{"compound": "Mg2PbCeO6", "space_group": "P-4, No. 81", "method": "ML-r2SCAN+SOC", "r2SCAN band gap with spin-orbit coupling [eV]": 2.12}
{"compound": "LaAl3Rh", "space_group": "P2_1/m, No. 11", "method": "ML-r2SCAN meta-GGA", "S-wave velocity VS [km/s]": 2.83}